Estimates, from a fitted model

# ML-estimated electronic dielectric constant
Si3(FeO3)4: 3.91
TlCrGaN<sub>3</sub>: 8.5
CdRh<sub>2</sub>S<sub>4</sub>: 9.8
Ca<sub>2</sub>MgO<sub>4</sub>: 3.26
Sn<sub>0.995</sub>Hf<sub>0.005</sub>Se<sub>2</sub> [No. 164]: 9.3
TeAl: 7.8
FeB<sub>2</sub>Se<sub>4</sub>: 7.9
In0.79Sn0.21S: 9.5
TeSe2: 14.0
Fe<sub>2</sub>W<sub>3</sub>O<sub>8</sub>: 5.7
In<sub>0.6</sub>Al<sub>0.4</sub>N: 5.3
Li<sub>2</sub>SnO<sub>2</sub>: 4.47
SrCl<sub>1.8</sub>I<sub>0.2</sub>: 3.04
Co<sub>0.92</sub>Be<sub>0.08</sub>Sb<sub>3</sub>: 28.4
Gd<sub>4</sub>Nb<sub>3</sub>Ge<sub>2</sub>Br<sub>19</sub>: 4.70
K<sub>2</sub>PtO<sub>2</sub>: 4.12
Gd2NiO4: 4.75
Li<sub>2</sub>PbO<sub>2</sub> [No. 2]: 4.51
Tb1.88Ho0.12Ti2O7: 5.1
Zn<sub>0.95</sub>Co<sub>0.05</sub>Se: 6.1
Ir<sub>3</sub>Pb<sub>2</sub>O<sub>8</sub>: 10.8
Pb<sub>3</sub>CaP<sub>2</sub>O<sub>9</sub>: 4.02
ScCrO<sub>4</sub>: 5.1
BaSn<sub>3</sub>Cl<sub>8</sub>: 4.29
K9Ni6ClF26: 1.99
IrBr4: 6.3
Ge<sub>0.95</sub>Sm<sub>0.05</sub>Te: 38.8
Cs<sub>3</sub>AgO<sub>2</sub>: 3.69
Ag<sub>2</sub>Sn<sub>2</sub>GeSe<sub>5</sub>: 12.3
Ag<sub>3</sub>SI<sub>2</sub>Br: 5.5
Li<sub>3</sub>FeF<sub>6</sub> (trilithium hexafluoroferrate): 2.18
MnBi0.1Sb1.9Te4: 30.2